Estimates from a network trained on simulations for known or invented materials (not calculations)

Q: What does ML-r2SCAN meta-GGA give for Rh3InSnSe2 (Cm)?
A: The bulk-to-shear modulus ratio is 2.15.

Task: estimate the ML-r2SCAN meta-GGA result for Cu6Ge12Mg4Ti3Y (P4mm, tetragonal).
Answer: bulk-to-shear modulus ratio 1.73